Estimated by a model fitted to DFT

Calculations on Vac(Si)-mediated Bi(Si) diffusion in diamond-cubic Si (neutral charge state) with estimated r2SCAN yield a migration barrier of 1.76 eV.
Calculations on diffusion of interstitial platinum in rutile TiO2 (neutral charge state) with surrogate r2SCAN yield a migration barrier of 1 eV.
With ML-estimated r2SCAN, we obtain for Vac(Si)-mediated F(Si) diffusion in 3C-SiC (1- charge state) a migration barrier of 5.8 eV.
Calculations on diffusion of interstitial arsenic in corundum Al2O3 (3+ charge state) with ML-predicted HSE06 yield a migration barrier of 2.88 eV.
Calculations on diffusion of interstitial gallium in bulk 2H-MoS2 (3+ charge state) with ML-estimated HSE06 yield a migration barrier of 1.08 eV.
With ML-estimated r2SCAN, we obtain for Se migration by the vacancy mechanism in AlN (P63mc) (wurtzite, on N's site, paired with a vacancy of N, charge +2) a migration barrier of 4.8 eV.
Calculations on Be migration by the interstitial mechanism in GaP (F-43m) (zinc-blende, charge +2) with surrogate r2SCAN yield a migration barrier of 0.88 eV.
With ML-predicted r2SCAN, we obtain for P migration by the interstitial mechanism in ZnSe (F-43m) (zinc-blende, charge -1) a migration barrier of 0.83 eV.
With ML-estimated r2SCAN, we obtain for diffusion of interstitial germanium in fluorite-type CaF2 (4+ charge state) a migration barrier of 2.39 eV.
Calculations on diffusion of interstitial hafnium in zinc-blende GaSb (4+ charge state) with estimated r2SCAN yield a migration barrier of 1.67 eV.
Calculations on diffusion of interstitial tungsten in zinc-blende GaAs (1+ charge state) with ML-predicted r2SCAN yield a migration barrier of 1.13 eV.
With ML-predicted r2SCAN, we obtain for Cr migration by the interstitial mechanism in WS2 (P63/mmc) (bulk 2H, charge 0) a migration barrier of 1.05 eV.
With ML-estimated HSE06, we obtain for diffusion of interstitial potassium in tetragonal ZrO2 (1+ charge state) a migration barrier of 1.52 eV.
Calculations on Vac(Mg)-mediated K(Mg) diffusion in rock-salt MgO (3- charge state) with surrogate HSE06 yield a migration barrier of 2.33 eV.
Calculations on diffusion of interstitial arsenic in bixbyite Y2O3 (1+ charge state) with ML-r2SCAN yield a migration barrier of 1.15 eV.
Calculations on C migration by the interstitial mechanism in Y3Al5O12 (Ia-3d) (garnet, charge +4) with ML-r2SCAN yield a migration barrier of 1.46 eV.
Calculations on H migration by the interstitial mechanism in WSe2 (P63/mmc) (bulk 2H, charge -1) with estimated HSE06 yield a migration barrier of 0.98 eV.
With ML-r2SCAN, we obtain for diffusion of interstitial bromine in zinc-blende CdTe (1+ charge state) a migration barrier of 0.59 eV.